Y2Si2O7 [No. 12], point defect Mg(Si) | ML-r²SCAN with HSE06 band edges (remark: further charges may be stable) | trap level Et − Ev (0/1-): 1.6 eV